Calculated results with some random noise added

compound & case & theory & remark & location of ε(+5/+3) above the valence band edge [eV] \\
\hline
m-HfO2 & C substituting for O next to In on the Hf site & approximate HSE06 & the host may rearrange around C_O–In_Hf(+5) & 2.1 \\